Q: What does ML-r2SCAN with HSE06's shift give for amorphous B-Sr-Ti-O (cation ratio B:Sr:Ti = 66:25:9) (remark: a learned potential made the glass; this method failed a lab check)?
A: The estimated Tauc band gap is 4.6 eV.

Q: What does ML-r2SCAN+rVV10 give for the (011) K2PtO2 surface (P-1, No. 2)?
A: The surface energy per unit area is 0.5 J/m^2.

Q: What does ML-r2SCAN+rVV10 give for the anti-CdI2-type Ta2C(01−12)/Al(001) interface (remark: this method failed a lab check)?
A: The work of separation W_sep is 3.4 J/m^2.

Task: estimate the ML-DFT-r2SCAN result for GdCu2InO4 (P-3) (at 300 K).
Answer: lattice thermal conductivity κ_l in the absence of isotopic disorder 10 W/m·K

Task: estimate the ML-HSE06+SOC result for the Al0.3125Ga0.6875As0.875P0.125/InxGa1−xAs (x = 0.5625) interface, strained to GaAs (001) (remark: this method failed a lab check).
Answer: valence band offset of Al0.3125Ga0.6875As0.875P0.125 with respect to In0.5625Ga0.4375As -0.4 eV

Task: estimate the ML model of the study of adsorption in HSE06 (starting from r2SCAN's structures) result for the (10-10) surface of Al3CoSi (P-3m1).
Answer: HSE06 adsorption energy of CO -0.9 eV

Q: What does an ML model of a dielectric-dependent hybrid+SOC give for the KTaO3/AgTaO3 interface, strained to Ba0.5Sr0.5TiO3 (001) (remark: this method failed a lab check)?
A: The conduction band offset of AgTaO3 with respect to KTaO3 is 0.2 eV.

Task: estimate the ML-DFT-r2SCAN result for a film of CoSi on BAs(001).
Answer: interfacial energy per unit area (γ_int) 1.8 J/m^2

Q: What does an ML model of a dielectric-dependent hybrid+SOC give for the β-Ga2O3/β-Al0.75In0.5Ga0.75O3 interface, strained to β-AlIn0.5Ga0.5O3 (−201) (remark: this method failed a lab check)?
A: The valence band offset of β-Ga2O3 with respect to β-Al0.75In0.5Ga0.75O3 is -0.2 eV.

Q: What does ML-r2SCAN+rVV10 give for the (211) Cs3Li2InAg4Cl12 surface (Cm, No. 8)?
A: The surface energy per unit area is 0.3 J/m^2.

Q: What does ML-r2SCAN with HSE06 band edges give for Al_Zn in CdZn4Se5 (R3m, No. 160) (in the growth that favours it most) (remark: further charges may be stable)?
A: The defect formation energy at mid-gap is -0.3 eV.

Q: What does ML-DFT-r2SCAN give for BaPdTeO6 (P312, No. 149)?
A: The conduction-band effective mass is 2.5 m_e.